Estimates, from a fitted model

Columns: ML-estimated formation enthalpy [eV/atom]; ML-estimated mean atomic volume [Å³ per atom]; ML-estimated modulus of elasticity [gigapascals]; ML-estimated melting temperature [K]
Ca2O5S -2.72 13.16 78 1525
TmSBr -2.29 28.0 42 1594
Ba2YGa2NiCl15 -1.98 26.3 28 807
B2PbS4 -0.53 18.97 49 1052
Mg2C -0.06 13.51 200 1838
GdSb3Br12 -1.01 34.2 18 511
Al(SeO4)F -2.02 11.95 120 994
Ga2ZrBr6 -1.22 30.7 19 651
Sn5In3 -0.04 27.0 35 427
antimony pentafluoride (SbF5) -2.26 15.06 34 374
Eu3ZnO5 -3.04 13.84 150 2075
Cr3F2 (P-3m1, No. 164) -1.42 12.34 110 1403
TcNiO3 -1.53 10.13 220 1791
ZnH4(ClO)2 -1.19 13.41 25 451
CrSr2O5 -2.67 15.36 71 1456
KMgVH12O10 -1.46 9.49 38 598
W5Sb3 0.13 18.34 190 1914
Rb2LiLaCl6 -2.46 29.3 25 949
LiSb -0.44 22.5 37 800
EuCo -0.07 23.1 52 1055
Mg(GaH4)2 0.00 13.66 19 329
Nd2Ni9W3SO20 -1.94 11.24 170 1766
germanium dichloride (GeCl2) -0.91 26.0 23 415
Cs3As2N3F6O9 -1.37 17.07 20 517